Surrogate-model predictions

Calculations on S on O's site next to Si on Zr's site in monoclinic ZrO2 (P21/c) with ML-estimated HSE06 (remark: shallow levels aren't counted) yield a (6+/4+) level's depth below the conduction band minimum of 4.41 eV.